Learned estimates of DFT results for real and hypothetical materials

ML-r2SCAN meta-GGA predicts that monoclinic KH4C2PO6 (#4) (at 300 K) has a lattice thermal conductivity κl in the absence of isotopic disorder of 0.93 W/mK. ML-r²SCAN+rVV10 gives monoclinic Sc2Sr3As4 (#15) (at 300 K) a lattice thermal conductivity κl in the absence of isotopic disorder of 1.67 W/mK.